Surrogate-model predictions

With ML-predicted HSE06, we obtain for As on C's site next to Be on C's site in 4H-SiC a defect-pair binding energy for As_C(+1) + Be_C(-1) → As_C–Be_C(0) of 0.76 eV. With surrogate HSE06, we obtain for Ni occupying one Hf site as a nearest neighbour of an empty Hf lattice site in monoclinic HfO2 an energy released by the reaction Ni_Hf(-3) + v_Hf(-4) → Ni_Hf–v_Hf(-7) of -1.38 eV. With surrogate HSE06, we obtain for a Cr atom at an interstitial site next to interstitial Si in diamond cubic Si a binding energy (positive if they attract) (Cr_i(+1) + Si_i(-1) → Cr_i–Si_i(0)) of 2.24 eV.